## hexagonal WN(10$\bar{1}$0)/β-Lu$_{2}$Si$_{2}$O$_{7}$(110)
ML-r2SCAN+rVV10 with HSE06 band edges results
remark: this method failed a lab check
Schottky barrier height for electrons: 2.69 eV

## hexagonal Ta$_{3}$AlC$_{2}$(0001)/cubic ZnSe(111)A, coincidence cell 3
ML-r2SCAN+rVV10 with HSE06 band edges results
remark: this method failed a lab check
Schottky barrier height for electrons: 0.65 eV

## fcc Cu(111)/TiO$_{2}$(110) (P4$_{2}$/mnm), coincidence cell 2
ML-r2SCAN+rVV10 with HSE06 band edges results
remark: this method failed a lab check
Schottky barrier height for electrons: 0.48 eV

## monoclinic Ta$_{6}$S(10$\bar{1}$)/orthorhombic GdAlO$_{3}$(110)
ML-r2SCAN+rVV10 with HSE06 band edges results
remark: this method failed a lab check; 4f levels left out
Schottky barrier height for electrons: 2.47 eV

## hexagonal TaSi$_{2}$(0001)/rock-salt MgO(100), coincidence cell 2
ML-r2SCAN+rVV10 with HSE06 band edges results
remark: this method failed a lab check
Schottky barrier height for electrons: 2.75 eV

## tetragonal TiAlN$_{2}$(110) [rock salt (100)]/cubic BaSnO$_{3}$(100)
ML-r2SCAN+rVV10 with HSE06 band edges results
remark: this method failed a lab check
Schottky barrier height for electrons: -0.82 eV

## bcc Ta(110)/orthorhombic Ba$_{2}$ZnSb$_{2}$(010)
ML-r2SCAN+rVV10 with HSE06 band edges results
remark: this method failed a lab check
Schottky barrier height for electrons: 0.03 eV

## P6422 TaSi2(10-10) on C2/m Y2Si2O7(110)
ML-r2SCAN+rVV10 with HSE06 band edges results
remark: this method failed a lab check
Schottky barrier height for electrons: 1.79 eV

## rhombohedral Ni$_{3}$Se$_{2}$(10$\bar{1}$1)/rhombohedral GaF$_{3}$(0001), coincidence cell 2
ML-r2SCAN+rVV10 with HSE06 band edges results
remark: this method failed a lab check
Schottky barrier height for electrons: 1.91 eV

## P63/mmc Ti2AlC(0001) on R-3c LaAlO3(01-12), fit 3
ML-r2SCAN+rVV10 with HSE06 band edges results
remark: this method failed a lab check
Schottky barrier height for electrons: 1.89 eV

## TiSi$_{2}$(001) (Cmcm)/CaFe2O4-type SrIn$_{2}$O$_{4}$(100)
ML-r2SCAN+rVV10 with HSE06 band edges results
remark: this method failed a lab check
Schottky barrier height for electrons: 0.13 eV

## tetragonal TiAl(001)/rhombohedral NaLuS$_{2}$(10$\bar{1}$4)
ML-r2SCAN+rVV10 with HSE06 band edges results
remark: this method failed a lab check
Schottky barrier height for electrons: 0.32 eV